Estimated by a model fitted to DFT

We ran surrogate HSE06 on a pair made of a substitutional La impurity at the Sn site and a substitutional Na impurity at the Sn site in rutile SnO₂ [P4₂/mnm] and found that its binding energy (positive if they attract) (La_Sn(-1) + Na_Sn(-3) → La_Sn–Na_Sn(-4)) is -0.99 eV. When a pair made of a substitutional Ca impurity at the W site and a substitutional Nb impurity at the W site in 2H-WSe₂ is calculated with surrogate HSE06, the binding energy (positive if they attract) (Ca_W(0) + Nb_W(-1) → Ca_W–Nb_W(-1)) is 0.26 eV. We ran estimated HSE06 on F on Si's site next to Pt on C's site in 4H-SiC [P63mc] and found that its binding energy (positive if they attract) (Fermi level at the valence band's top) is 0.64 eV. When a pair made of an Al monovacancy and an Al monovacancy in 2H-AlN is calculated with estimated HSE06, the binding energy (positive if they attract) (v_Al(-1) + v_Al(-1) → v_Al–v_Al(-2)) is 0.53 eV. When Sb on Ge's site next to W on Ge's site in diamond-cubic Ge [Fd-3m] is calculated with ML-estimated HSE06, the binding energy (positive if they attract) (Fermi level at mid-gap) is 0.13 eV. When a pair made of a substitutional O atom and a substitutional Sc atom in diamond (C) is calculated with estimated HSE06, the binding energy (positive if they attract) (Fermi level at the valence band's top) is 3.96 eV. When Mo on In's site next to Nb on In's site in bixbyite In2O3 [Ia-3] is calculated with ML-HSE06, the binding energy (positive if they attract) (Mo_In(+3) + Nb_In(+2) → Mo_In–Nb_In(+5)) is -1.69 eV. We ran ML-HSE06 on W on B's site next to interstitial F in BN [F-43m] and found that its binding energy (positive if they attract) (Fermi level at the valence band's top) is 0.82 eV. We ran surrogate HSE06 on Mg on Ga's site next to Ta on Ga's site in zinc-blende GaAs [F-43m] and found that its binding energy (positive if they attract) (Mg_Ga(-1) + Ta_Ga(0) → Mg_Ga–Ta_Ga(-1)) is 0.07 eV. We ran ML-predicted HSE06 on a pair made of a substitutional In impurity at the Cd site and a substitutional Sb impurity at the Cd site in zinc-blende CdTe [F4̄3m] and found that its binding energy (positive if they attract) (In_Cd(+1) + Sb_Cd(+1) → In_Cd–Sb_Cd(+2)) is -0.17 eV. When a pair made of a substitutional Hf impurity at the Al site and a substitutional Se impurity at the O site in alpha-Al₂O₃ is calculated with ML-predicted HSE06, the binding energy (positive if they attract) (Fermi level at the valence band's top) is -0.95 eV. We ran ML-predicted HSE06 on Hf on Sr's site next to P on O's site in tetragonal SrTiO3 [I4/mcm] and found that its binding energy (positive if they attract) (Fermi level at mid-gap) is 0.35 eV. We ran estimated HSE06 on a pair made of a substitutional Lu impurity at the Hf site and a N interstitial in baddeleyite-type HfO₂ and found that its binding energy (positive if they attract) (Lu_Hf(-1) + N_i(+1) → Lu_Hf–N_i(0)) is 0.55 eV. We ran estimated HSE06 on a pair made of a substitutional Hf impurity at the Ga site and a Cu interstitial in α-GaN and found that its binding energy (positive if they attract) (Hf_Ga(+1) + Cu_i(-1) → Hf_Ga–Cu_i(0)) is 1.08 eV. We ran ML-estimated HSE06 on interstitial H next to interstitial H in alpha-quartz GeO2 [P3121] and found that its binding energy (positive if they attract) (H_i(-1) + H_i(+1) → H_i–H_i(0)) is 2.64 eV. We ran ML-predicted HSE06 on a pair made of a substitutional C impurity at the F site and a Ca monovacancy in CaF₂ [Fm3̄m] and found that its binding energy (positive if they attract) (between neutral defects) is 8.8 eV.